{"compound": "Sr6Ca4In5Ag5O20", "space_group": "I-4m2, #119", "method": "ML-r2SCAN", "shear modulus [GPa]": 46}
{"compound": "LiGaSi2P4", "space_group": "I-42m", "system": "temperature: 300", "method": "ML-r²SCAN+rVV10", "mean lattice thermal conductivity with one isotope of each element at 300 K by the Boltzmann equation in r2SCAN [W/(m K)]": 38}
{"compound": "a-Al0.81Zr0.19Ox", "method": "ML-r²SCAN+rVV10", "remark": "a learned potential made the glass", "formation energy [eV/atom]": -3.3}
{"compound": "TiRu2", "space_group": "P2_1/m, #11", "system": "(1 0 -1) slab", "method": "ML-r2SCAN", "surface energy [J/m²]": 2.7}
{"compound": "CaLaTe2", "space_group": "P4/mmm, #123", "system": "(0 0 1) slab", "method": "ML-r²SCAN+rVV10", "surface energy [J/m²]": 0.6}
{"compound": "Sc7Ir2Se2", "space_group": "Imm2, #44", "method": "ML-PBEsol", "shear modulus [GPa]": 41}
{"compound": "CdSb-type zinc monoarsenide", "system": "arsenic-site nitrogen, in the growth environment that most promotes this defect", "method": "ML-r²SCAN with HSE06 band edges", "remark": "further charges may be stable", "formation energy with Fermi level in mid gap [eV]": 2.4}
{"compound": "PdZn on an a-HfO2 substrate", "method": "ML-r2SCAN", "remark": "a learned potential made the glass", "unrelaxed work of separation [J/m²]": 1.1}